Approximate values: calculated results with some random noise added.

The energy of the lowest-lying structure found with net charge 0 and pair distance 4.37 Å, referenced to the closest pair for a calcium substitutional on aluminum complexed with an oxygen substitutional on nitrogen in wurtzite AlN, according to approximate DFT-r2SCAN, is about 1.0 eV.
The approximate DFT-HSE06 association energy for neutral pair from neutral constituents (positive = bound) for a silicon substitutional on arsenic complexed with a zinc substitutional on gallium in cubic GaAs is 0.40 eV.
In approximate DFT-HSE06, the metastable transition level ε(−1/−2) measured from the VBM associated with a nitrogen substitutional on oxygen complexed with interstitial copper in monoclinic HfO2 (remark: the host may rearrange around N_O–Cu_i(-2)) is about 5.2 eV.
Next is a nitrogen substitutional on oxygen complexed with interstitial hydrogen in wurtzite ZnO (remark: N_O–H_i(+4) may not be converged; the host may rearrange around N_O(+3)), where approximate DFT-HSE06 puts the association energy for p-type limit, E_F = E_v (positive = bound) at -1.4 eV.
The approximate dielectric-dependent hybrid + SOC number for the valence band lineup (first layer measured from the second layer) of the junction between β-Al0.25In0.25Ga1.5O3 and β-Al1.25In0.5Ga0.25O3 (substrate: β-Ga2O3(−201)) (remark: this method failed a lab check: barrier for holes) is 0.08 eV.
Checked the approximate DFT-r2SCAN upper-bound migration barrier for 3D percolation for P migration by the interstitial mechanism in GeO2 (P42/mnm, rutile, charge +5) (remark: r2SCAN's barrier changed by +0.40 eV from the smaller supercell to the larger, so it may not be converged in the cell's size) and got 2.38 eV.
The short answer is that the approximate DFT-r2SCAN transition level ε(+2/0) measured from the VBM for a carbon substitutional on oxygen complexed with an oxygen vacancy in β-Ga2O3 is about 1.6 eV.
For Ga incorporated on Ge or Si sites at the boundary between the Si0.75Ge0.25 layer and the underlying Si(110) (1.19×10¹⁴ per cm²) (remark: the alloy is an ordered stand-in), the partition energy in Si0.75Ge0.25 relative to Si at the approximate DFT-r2SCAN level of theory is about -0.19 eV.
System: a fluorine divacancy in calcium fluoride CaF2 (Fm-3m, No. 225); functional: approximate DFT-HSE06; transition level ε(+1/0) measured from the VBM: 7.14 eV.
